Estimates for ideal, clean interfaces

La(0001) (P6$_{3}$/mmc)/Nb$_{3}$S$_{4}$(10-10) (P6$_{3}$/m) / ML-r²SCAN+rVV10 / work of separation W$_{sep}$ 2.15 J/m^2
Fm-3m Co2FeAl(110) on Pm-3m Ti3InN(110) / ML-r²SCAN+rVV10 / work of separation W$_{sep}$ 4.54 J/m^2
YNiSb(110) (F-43m)/AgAlTe$_{2}$(110) (I-42d) / ML-r²SCAN+rVV10 / work of separation W$_{sep}$ 1.56 J/m^2
CuZn(110)/Mo-terminated Mo$_{2}$B(001) (CuAl2 structure) interface / ML-r²SCAN+rVV10 (remark: this method has passed no lab check, and failed one on pairs that react) / work of separation W$_{sep}$ 3.71 J/m^2
FePd(101) (P4/mmm)/W(110) (Im-3m) / ML-r²SCAN+rVV10 / work of separation W$_{sep}$ 4.62 J/m^2
P-62m TaN(10-10) on P-31c Ti3O(0001) / ML-r²SCAN+rVV10 / work of separation W$_{sep}$ 6.41 J/m^2
PdCoO$_{2}$(0001) (R-3m)/TaSi$_{2}$(0001) (P6$_{4}$22) / ML-r²SCAN+rVV10 / work of separation W$_{sep}$ 5.75 J/m^2
Pnma ZrPtGe(001) on P6/mmm AlB2(0001) / ML-r²SCAN+rVV10 / work of separation W$_{sep}$ 3.6 J/m^2
Sn(110) (I4$_{1}$/amd)/Ge(100) (Fd-3m) / ML-r²SCAN+rVV10 (remark: this method failed a lab check: work of separation) / work of separation W$_{sep}$ 1.42 J/m^2
Ba$_{3}$P$_{14}$(010) (P2$_{1}$/c)/NaF(100) (Fm-3m) / ML-r²SCAN+rVV10 / work of separation W$_{sep}$ 0.2 J/m^2
Nb$_{2}$C(100) (Pnma)/Na(100) (Im-3m) / ML-r²SCAN+rVV10 / work of separation W$_{sep}$ 1.24 J/m^2
TaC(100) (Fm-3m)/Cd(10-11) (P6$_{3}$/mmc) / ML-r²SCAN+rVV10 / work of separation W$_{sep}$ 1.2 J/m^2
RuAl(100) (Pm-3m)/ZnTiO$_{3}$(0001) (R-3) / ML-r²SCAN+rVV10 (remark: this method failed a lab check: work of separation) / work of separation W$_{sep}$ 1.83 J/m^2
Ga(010)/Ca-terminated CaTiO$_{3}$(010) (orthorhombic perovskite structure) interface / ML-r²SCAN+rVV10 (remark: this method failed a lab check: a work of adhesion's change between two substrates) / work of separation W$_{sep}$ 0.88 J/m^2
Re(0001) (P6$_{3}$/mmc)/Ti$_{2}$O(10-10) (P-3m1) / ML-r²SCAN+rVV10 / work of separation W$_{sep}$ 5.35 J/m^2
Cr$_{2}$AlC(0001) (P6$_{3}$/mmc)/ThRh$_{3}$(100) (Pm-3m) / ML-r²SCAN+rVV10 / work of separation W$_{sep}$ 5.83 J/m^2
LaCu$_{2}$(10-11) (P6/mmm)/Sr$_{2}$NBr(10-14) (R-3m) / ML-r²SCAN+rVV10 (remark: this method failed a lab check: work of separation) / work of separation W$_{sep}$ 1 J/m^2
ThP(100) (Fm-3m)/TeO$_{2}$(101) (P4$_{1}$2$_{1}$2) / ML-r²SCAN+rVV10 (remark: this method failed a lab check: work of separation) / work of separation W$_{sep}$ 2.12 J/m^2
ZrAl$_{3}$(001) (I4/mmm)/HfB$_{2}$(11-20) (P6/mmm) / ML-r²SCAN+rVV10 / work of separation W$_{sep}$ 3.42 J/m^2
P-3m1 Co2AlSi2(0001) on P63/mmc TiSe(10-10) / ML-r²SCAN+rVV10 / work of separation W$_{sep}$ 1.25 J/m^2
Pm-3m MgPd(111) on F-43m AlSb(111)B / ML-r²SCAN+rVV10 (remark: this method failed a lab check: work of separation) / work of separation W$_{sep}$ 2.53 J/m^2
Pt$_{2}$Si(112) (I4/mmm)/LaS(100) (Fm-3m) / ML-r²SCAN+rVV10 / work of separation W$_{sep}$ 2.2 J/m^2
CuPd(110) on YAlO3(010) (orthorhombic perovskite structure) / ML-r²SCAN+rVV10 (remark: this method failed a lab check: a work of adhesion's change between two substrates) / work of separation W$_{sep}$ 1.9 J/m^2
YGe(010) (Cmcm)/Y$_{3}$Ge$_{5}$(001) (Fdd2) / ML-r²SCAN+rVV10 / work of separation W$_{sep}$ 2.17 J/m^2
I4/mmm In(001) on P21212 Pd7Se4(110) / ML-r²SCAN+rVV10 / work of separation W$_{sep}$ 2.15 J/m^2
Ti$_{2}$O(10-10) (P-3m1)/WSe$_{2}$(0001) (P6$_{3}$/mmc) / ML-r²SCAN+rVV10 (remark: this method failed a lab check: work of separation) / work of separation W$_{sep}$ 1.68 J/m^2
AuSn(0001) (P6$_{3}$/mmc)/La(100) (Fm-3m) / ML-r²SCAN+rVV10 / work of separation W$_{sep}$ 3.23 J/m^2
MoO$_{2}$(101) (P4$_{2}$/mnm)/KHoS$_{2}$(10-14) (R-3m) / ML-r²SCAN+rVV10 (remark: this method failed a lab check: work of separation) / work of separation W$_{sep}$ 0.97 J/m^2
Nb(111) (Im-3m)/Al(110) (Fm-3m) / ML-r²SCAN+rVV10 / work of separation W$_{sep}$ 4.32 J/m^2
Cu$_{2}$GeTe$_{3}$(010) (Imm2)/InSe(0001) (R3m) / ML-r²SCAN+rVV10 (remark: this method failed a lab check: work of separation) / work of separation W$_{sep}$ 0.21 J/m^2
Cu(110) (Fm-3m)/MnTe(10-12) (P6$_{3}$/mmc) / ML-r²SCAN+rVV10 (remark: this method failed a lab check: work of separation) / work of separation W$_{sep}$ 1.47 J/m^2
BeTe(110) (F-43m)/LaLuO$_{3}$(100) (Pnma) / ML-r²SCAN+rVV10 / work of separation W$_{sep}$ 1.79 J/m^2